Rough figures, taken from calculations and perturbed at random.

The approximate DFT-r2SCAN functional places the complex binding energy ((F_C–Sc_Si)^2+ formed from F_C^3+ + Sc_Si^-, positive means attraction) for the Sc–F complex (Sc_Si–F_C) in 4H-SiC (P63mc, #186) at 2.96 eV.
The approximate DFT-HSE06 value of the segregation energy E_seg from the Al0.25Ga0.75As interior for substitutional Be on the Al or Ga site at the Al0.25Ga0.75As/GaAs(001) heterointerface (1.56×10¹⁴ cm⁻²) is about -0.03 eV.
The predicted complex binding energy (Fermi energy at mid-gap, positive means attraction) for the Ta–C complex (Ta_Hf–C_O) in o-HfO2 (Pca21, #29), using approximate DFT-HSE06, is about 1.0 eV.
Here the complex binding energy ((Sc_Ga–H_i)^- formed from Sc_Ga^0 + H_i^-, positive means attraction) for the H–Sc complex (H_i–Sc_Ga) in wurtzite GaN (P63mc, #186) is given by approximate DFT-r2SCAN as about 0.47 eV.
In this work, the change in electron Schottky barrier height for Si0.5Ge0.5 contacted by amorphous Ti0.33(Si,Ge)0.67 (sample 1) with Sb in place of Ge at site 4 of plane 2 (neighboring atoms: 3 Ge, 1 Si) at the approximate HSE06 with spin–orbit coupling level is about -0.64 eV.
The approximate HSE06 with spin–orbit coupling result for the conduction band step from In0.875Al0.125P to In0.75Ga0.25P of the In0.875Al0.125P/In0.75Ga0.25P heterojunction grown on InP(110) is 0.0 eV.
